Formula & Symmetry & Case & Functional & Remark & Result \\
\hline
VGa4As3O16 & Pmmn & Co on Ga's site & an ML model of the study of a defect (r2SCAN, against HSE06's band edges) & further charges may be stable & defect formation enthalpy at mid-gap EF under the growth conditions most favourable to the defect 0.46 eV \\
HgSn2GeTeS3 & Cm & V(Hg) defect, defect formation energy minimized over growth conditions & ML-r2SCAN with HSE06 band edges & further charges may be stable & defect formation enthalpy with the Fermi energy at midgap 0.29 eV \\
C24H19NO5S & P1 & N on S's site, in the growth that favours it most & ML-r2SCAN with HSE06 band edges & further charges may be stable & defect formation enthalpy with the Fermi energy at midgap 2.15 eV \\
YOF & R-3m & Mn incorporated on the Y sublattice, optimal growth conditions for forming the defect & ML-r2SCAN with HSE06 band edges & further charges may be stable & defect formation enthalpy with the Fermi energy at midgap 1.20 eV \\
GeSe2 (germanium diselenide) & P21/c & O(Se) defect, defect formation energy minimized over growth conditions & ML-r2SCAN+rVV10 with HSE06 band edges & further charges may be stable & defect formation enthalpy with the Fermi energy at midgap 0.47 eV \\
InLa3O6 & Cmc21 & Pt(i) defect & an ML model of the study of a defect (r2SCAN, against HSE06's band edges) & further charges may be stable & defect formation enthalpy at mid-gap EF under the growth conditions most favourable to the defect 3.06 eV \\
MnZnLa2O6 & R-3 & V(O) defect, defect formation energy minimized over growth conditions & ML-r2SCAN+rVV10 with HSE06 band edges & further charges may be stable & defect formation enthalpy with the Fermi energy at midgap 0.88 eV \\
GaPb2SbO6 & I4/m & V(O) defect, defect formation energy minimized over growth conditions & ML-r2SCAN with HSE06 band edges & further charges may be stable & defect formation enthalpy with the Fermi energy at midgap 0.28 eV \\
RaCaSrP2 & Cmc21 & V(P) defect, defect formation energy minimized over growth conditions & ML-r2SCAN with HSE06 band edges & further charges may be stable & defect formation enthalpy with the Fermi energy at midgap 0.51 eV \\
Zn2TiO4 (zinc orthotitanate) & R-3 & H(i) defect & an ML model of the study of a defect (r2SCAN, against HSE06's band edges, with one trapped carrier's self-interaction removed) & further charges may be stable & defect formation enthalpy at mid-gap EF under the growth conditions most favourable to the defect 0.34 eV \\
Ga2Ag2SeS3 & C2 & Cr(Ga) defect & an ML model of the study of a defect (r2SCAN, against HSE06's band edges) & further charges may be stable & defect formation enthalpy at mid-gap EF under the growth conditions most favourable to the defect 1.21 eV \\
AlY3O6 & Cmc21 & Zr(Y) defect, defect formation energy minimized over growth conditions & ML-r2SCAN with HSE06 band edges & further charges may be stable & defect formation enthalpy with the Fermi energy at midgap -0.74 eV \\
ZnInGaO4 (indium gallium zinc oxide) & R3m & Mg(In) defect, defect formation energy minimized over growth conditions & ML-r2SCAN with HSE06 band edges & further charges may be stable & defect formation enthalpy with the Fermi energy at midgap 1.07 eV \\
Zn3TeS2 & Cc & Li(Zn) defect & an ML model of the study of a defect (r2SCAN, against HSE06's band edges) & further charges may be stable & defect formation enthalpy at mid-gap EF under the growth conditions most favourable to the defect 0.00 eV \\
Al2NdCeO6 & R32 & Al(Ce) defect, defect formation energy minimized over growth conditions & ML-r2SCAN with HSE06 band edges & further charges may be stable & defect formation enthalpy with the Fermi energy at midgap 2.76 eV \\
In3PO4 & P63 & S(O) defect, defect formation energy minimized over growth conditions & ML-r2SCAN with HSE06 band edges & further charges may be stable & defect formation enthalpy with the Fermi energy at midgap 1.07 eV \\
Ta2Ni2O7 & Fd-3m & As(i) defect & an ML model of the study of a defect (r2SCAN, against HSE06's band edges) & further charges may be stable & defect formation enthalpy at mid-gap EF under the growth conditions most favourable to the defect 3.29 eV \\
MgSnO3 (magnesium metastannate) & R3c & vanadium dopant on a tin site, defect formation energy minimized over growth conditions & ML-r2SCAN with HSE06 band edges & further charges may be stable & defect formation enthalpy with the Fermi energy at midgap -0.02 eV \\
CaSrSi & Pnma & Li(Ca) defect, defect formation energy minimized over growth conditions & ML-r2SCAN with HSE06 band edges & further charges may be stable & defect formation enthalpy with the Fermi energy at midgap 0.45 eV \\
La3Ge2Se4 & P21/c & V(Se) defect, defect formation energy minimized over growth conditions & ML-r2SCAN with HSE06 band edges & further charges may be stable & defect formation enthalpy with the Fermi energy at midgap 1.40 eV \\
BaZrSe3 (barium zirconium selenide) & P63 & V(Se) defect, defect formation energy minimized over growth conditions & ML-r2SCAN+rVV10 with HSE06 band edges & further charges may be stable & defect formation enthalpy with the Fermi energy at midgap -0.14 eV \\
Al3GaN4 & Cm & Si(Ga) defect, defect formation energy minimized over growth conditions & ML-r2SCAN with HSE06 band edges & further charges may be stable & defect formation enthalpy with the Fermi energy at midgap -0.33 eV \\
YSc2In3Se6 & C2/m & Cr on Sc's site, in the growth that favours it most & ML-r2SCAN+rVV10 with HSE06 band edges & further charges may be stable & defect formation enthalpy with the Fermi energy at midgap -0.05 eV \\
FeTe2 (iron ditelluride) & Pnnm & Mn(Fe) defect & an ML model of the study of a defect (r2SCAN, against HSE06's band edges) & further charges may be stable & defect formation enthalpy at mid-gap EF under the growth conditions most favourable to the defect 0.57 eV \\